formula, symmetry, method, remark, result
amorphous Ge30Sb32Te22S16, -, ML-r2SCAN+rVV10, a learned potential made the glass, density ρ 5.3 g cm⁻³
amorphous silicon tantalum oxide (Si0.68Ta0.32O2.16), -, ML-HSE06, a learned potential made the glass, predicted electronic gap counting tail states 5.3 eV
Al1 Nb1 O4, "P2/m, monoclinic", ML-r2SCAN+U and PBEsol+U, -, high-frequency dielectric constant 4.7
Rh host with H solute at T = 550 K, -, ML-r²SCAN, -, grain-boundary segregation free energy ΔG_seg -0.4 eV